These calculated values have been blurred a little, so none is exact

1. bixbyite In2O3, C atom occupying an O site next to W on the In site: approximate HSE06 (remark: the host may rearrange around C_O–W_In(+8); C_O–W_In(+8) may not be converged; C_O–W_In(+7) has rearranged away from the named sites; the host may rearrange around C_O–W_In(+7); C_O–W_In(+7) may not be converged; a level of C_O–W_In may be missing) transition level for +8/+7 relative to the VBM 0.45 eV
2. wurtzite AlN, carbon on the nitrogen site: approximate HSE06 E(+1/0) − E_VBM 0.81 eV
3. α-Al2O3 [R-3c], nearest-neighbor pair of Y at an Al site and Si in place of one Al atom: approximate HSE06 transition level above valence band (+1/-1) 7.31 eV
4. β-Ga2O3, complex of C on the O sublattice and the Ca_Ga substitutional defect at nearest-neighbour separation: approximate HSE06 thermodynamic 0/-2 level above the valence band 4.36 eV
5. rutile SnO2, substitutional In on the Sn site in the first coordination shell of one N atom in place of a host O atom: approximate HSE06 ε(+3/-1) − E_V 1.13 eV
6. rhombohedral LaAlO3, oxygen vacancy paired with the oxygen vacancy: approximate HSE06 +2/+1 thermodynamic level (from VBM) 3.16 eV
7. c-Si, Au_Si-B_Si complex: approximate HSE06 transition level above valence band (+1/0) 0.18 eV
8. InGaZnO4 [P2/m], Sn_In substitution beside Li at a Zn site, an ordered alloy: approximate HSE06 energy of the +1/0 transition above the valence band top 0.02 eV